{"formula": "Pd6SnO8", "sg": "Fm-3m", "xc": "ML-HSE06", "formation energy [eV/atom]": -0.71}
{"formula": "Al1 Au4 Ti3", "sg": "I4/mmm", "xc": "ML-r²SCAN", "formation energy [eV/atom]": -0.44}
{"formula": "RbMnCeF6", "sg": "Imma", "xc": "ML-r2SCAN+U", "formation energy [eV/atom]": -3.57}
{"formula": "Ca1 Cd1 I4", "sg": "P2/m", "xc": "ML-r2SCAN+rVV10", "formation energy [eV/atom]": -1.25}
{"formula": "Sc3Ir4Te", "sg": "Pmc21", "xc": "ML-r²SCAN", "formation energy [eV/atom]": -0.83}
{"formula": "BiCuTiO4", "sg": "P21", "xc": "ML-r2SCAN+rVV10", "formation energy [eV/atom]": -2.01}
{"formula": "Ge2 Hf1 Li2", "sg": "P4/nmm", "xc": "ML-r²SCAN", "formation energy [eV/atom]": -0.39}
{"formula": "In1 Ni1 Sb2", "sg": "Cmcm", "xc": "ML-r²SCAN", "formation energy [eV/atom]": -0.09}
{"formula": "In7 La3", "sg": "Cmmm", "xc": "ML-r²SCAN", "formation energy [eV/atom]": -0.61}
{"formula": "B4 Os1 Zr1", "sg": "Pbam", "xc": "ML-r²SCAN", "formation energy [eV/atom]": -0.59}
{"formula": "As1 Mn1 S1", "sg": "Pmn21", "xc": "ML-r²SCAN", "formation energy [eV/atom]": -0.53}
{"formula": "In2 N3 Ru15 Sm2", "sg": "R-3m", "xc": "ML-r²SCAN", "formation energy [eV/atom]": -0.20}
{"formula": "Ge1 Na3 P3 Sn2", "sg": "P31m", "xc": "ML-r2SCAN+rVV10", "formation energy [eV/atom]": -0.35}
{"formula": "F9 Li1 Mg1 S1 V1", "sg": "Cc", "xc": "ML-r2SCAN+U", "formation energy [eV/atom]": -2.90}
{"formula": "Fe2 P12 W1", "sg": "Pbcn", "xc": "ML-PBEsol", "formation energy [eV/atom]": -0.41}
{"formula": "Hf3Ir2Si3", "sg": "Cmcm", "xc": "ML-r²SCAN", "formation energy [eV/atom]": -1.02}